B3Sb2As in P63mc, neutral Sb vacancy, Sb-rich by ML-DFT (r2SCAN) → ΔEf 3.62 eV
Cd3 Mn2 Te5 in I-4m2, No. 119, neutral Te-site vacancy, Te-rich by ML-r²SCAN+rVV10 → ΔEf 2.92 eV